Machine-learning estimates, not calculations

RuAs₂(010) (Pnnm) covered by Mo₃Ga(110) (Pm3̄n) by ML-predicted r2SCAN+rVV10 (remark: this method failed a lab check: work of separation) → work of separation 3.23 J/m²
Cr(110) (Im3̄m) covered by V(111) (Im3̄m) by ML-predicted r2SCAN+rVV10 → work of separation 4.1 J/m²
TiSi₂(111) (Fddd) covered by TiSb₂(110) (I4/mcm) by ML-predicted r2SCAN+rVV10 → work of separation 1.98 J/m²
MnGa(001) (P4/mmm) covered by NbRu(101) (P4/mmm) by ML-predicted r2SCAN+rVV10 → work of separation 4.17 J/m²
HfB₁₂(111) (Fm3̄m) covered by Ru₇B₃(101̄0) (P6₃mc) by ML-predicted r2SCAN+rVV10 → work of separation 5.38 J/m²
Mg(0001) on top of ruthenium diboride-type RuB₂(210) by ML-predicted r2SCAN+rVV10 (remark: this method has passed no lab check, and failed one on pairs that react) → work of separation 2.52 J/m²
TiS₃(001) (P2₁/m) covered by Pt(111) (Fm3̄m) by ML-predicted r2SCAN+rVV10 (remark: this method failed a lab check: work of separation) → work of separation 1.43 J/m²
BaTiO₃(100) (P4mm) covered by PtGe(001) (Pnma) by ML-predicted r2SCAN+rVV10 (remark: this method failed a lab check: work of separation) → work of separation 1.27 J/m²
YGe(010) (Cmcm) covered by TaB(111) (Cmcm) by ML-predicted r2SCAN+rVV10 → work of separation 2.98 J/m²
NaInSe₂(101̄4) (R3̄m) covered by Tl(0001) (P6₃/mmc) by ML-predicted r2SCAN+rVV10 (remark: this method failed a lab check: work of separation) → work of separation 0.47 J/m²
Pr₂O₂Se(011̄1) (P3̄m1) covered by WSi₂(001) (I4/mmm) by ML-predicted r2SCAN+rVV10 (remark: this method failed a lab check: work of separation) → work of separation 1.45 J/m²
Im-3m Fe(100) on F-43m DyNiSb(110) by ML-predicted r2SCAN+rVV10 (remark: this method failed a lab check: work of separation) → work of separation 2.71 J/m²
CoPt(001) (P4/mmm) covered by MoN(101̄0) (P6₃mc) by ML-predicted r2SCAN+rVV10 → work of separation 3.95 J/m²
MgSiAs₂(001) (I4̄2d) covered by Ag₂BaS₂(101̄1) (P3̄m1) by ML-predicted r2SCAN+rVV10 → work of separation 0.43 J/m²
LaCu₂(101̄1) (P6/mmm) covered by YSi₂(001) (I4₁/amd) by ML-predicted r2SCAN+rVV10 → work of separation 2.55 J/m²
DyH₂(111) (Fm3̄m) covered by TiTc(111) (Pm3̄m) by ML-predicted r2SCAN+rVV10 → work of separation 2.73 J/m²